Machine-learning estimates, not calculations

* hexagonal V2AlC(10-10)/cubic Pd16S7(110): ML-r2SCAN+rVV10 work of separation per unit area 2.63 J/m²